According to ML-r2SCAN+rVV10, rhombohedral Ca$_2$LaPaS$_6$ in R3 has a max. phononic bandgap width of 22 cm^-1.
At the ML-DFT-r2SCAN level, Co2ZrN in Fm-3m shows a max. phononic bandgap width of 175 cm^-1.
At the ML-r2SCAN+rVV10 level, orthorhombic Ba$_3$S$_4$ in Fdd2 shows a max. phononic bandgap width of 98 cm^-1.
At the ML-r2SCAN+rVV10 level, trigonal GeP$_4$Te$_6$S in P$\bar{3}$m1 shows a max. phononic bandgap width of 21 cm^-1.
At the ML-DFT-r2SCAN level, half-Heusler ZrRhBi shows a max. phononic bandgap width of 13 cm^-1.
At the ML-DFT-r2SCAN level, monoclinic Pr$_2$CuSe$_4$ in P2$_1$/c shows a max. phononic bandgap width of 15 cm^-1.
At the ML-r2SCAN+U level, tetragonal MnGaTeO$_6$ in I4$_1$/amd shows a max. phononic bandgap width of 18 cm^-1.
At the ML-r2SCAN+rVV10 level, Na5Sc2In3S10 in I4/mcm shows a max. phononic bandgap width of 7 cm^-1.
According to ML-r2SCAN+U, orthorhombic NaMnVO$_4$ in Pnma has a max. phononic bandgap width of 264 cm^-1.
According to ML-DFT-r2SCAN, cubic Ni$_2$PtS$_4$ in Fd$\bar{3}$m has a max. phononic bandgap width of 26 cm^-1.
At the ML-r2SCAN+rVV10 level, tetragonal Tl$_2$BeGeSe$_4$ in I$\bar{4}$ shows a max. phononic bandgap width of 160 cm^-1.
At the ML-DFT-r2SCAN level, RaZn2O3 in Immm shows a max. phononic bandgap width of 6 cm^-1.
According to ML-DFT-r2SCAN, tetragonal BiNO$_4$ in I4$_1$/amd has a max. phononic bandgap width of 397 cm^-1.
According to ML-DFT-r2SCAN, orthorhombic Ti$_4$PtTe$_7$ in I2$_1$2$_1$2$_1$ has a max. phononic bandgap width of 14 cm^-1.
At the ML-DFT-r2SCAN level, monoclinic C$_5$H$_9$Br$_4$FeN$_2$ in P2$_1$ shows a max. phononic bandgap width of 1509 cm^-1.
According to ML-DFT-r2SCAN, orthorhombic Ni$_2$SeO in Cmm2 has a max. phononic bandgap width of 85 cm^-1.
According to ML-r2SCAN+rVV10, orthorhombic CsHo$_2$Ag$_3$Te$_5$ in Pnma has a max. phononic bandgap width of 3 cm^-1.
At the ML-DFT-r2SCAN level, orthorhombic SnMnP$_3$ in Pnma shows a max. phononic bandgap width of 14 cm^-1.
According to ML-DFT-r2SCAN, NiZnGe2As4 in I-4 has a max. phononic bandgap width of 10 cm^-1.
At the ML-r2SCAN+rVV10 level, MnPoSe4 in C2/m, no. 12 shows a max. phononic bandgap width of 9 cm^-1.
At the ML-r2SCAN+U level, orthorhombic B$_2$Se$_3$F in Cmcm shows a max. phononic bandgap width of 306 cm^-1.
According to ML-DFT-r2SCAN, monoclinic As$_2$PdSe$_3$S in C2/c has a max. phononic bandgap width of 33 cm^-1.
At the ML-DFT-r2SCAN level, orthorhombic thallium formate (TlHCO$_2$) in Pnna shows a max. phononic bandgap width of 1339 cm^-1.
According to ML-DFT-r2SCAN, tetragonal NiSi$_3$P$_4$ in I$\bar{4}$2m has a max. phononic bandgap width of 33 cm^-1.